Calculated results with some random noise added

Calculations on magnesium at a silicon site paired with magnesium substituting for silicon in α-quartz SiO2 [P3221] with approximate HSE06 (remark: Mg_Si–Mg_Si can rearrange into a lower defect; the host may rearrange around Mg_Si(0)) yield a fixed-charge binding energy for Mg_Si(0) + Mg_Si(0) → Mg_Si–Mg_Si(0) of 4.47 eV.
With approximate HSE06, we obtain for the Si_C-O_i complex in 4H-SiC a fixed-charge binding energy for Si_C(0) + O_i(-2) → Si_C–O_i(-2) of -0.08 eV.
Calculations on a missing O atom beside a C atom occupying an O site in o-HfO2 [Pca21] with approximate HSE06 (remark: the host may rearrange around C_O–v_O(+8); C_O–v_O(+8) may not be converged; the host may rearrange around C_O(+6); C_O(+6) may not be converged) yield a binding energy associated with C_O(+6) + v_O(+2) → C_O–v_O(+8) of -1.95 eV.
Calculations on a nearest-neighbor pair of Sr replacing a Hf atom and Sr in place of one Hf atom in Hf0.5Zr0.5O2 in hafnia's polar orthorhombic form, with Hf and Zr in alternate (001) planes with approximate HSE06 (remark: the host may rearrange around Sr_Hf–Sr_Hf(+1); a lower state of Sr_Hf–Sr_Hf(+1) may be missing; the host may rearrange around Sr_Hf(+2)) yield an equilibrium binding energy at the host's own trapped hole's level of -0.15 eV.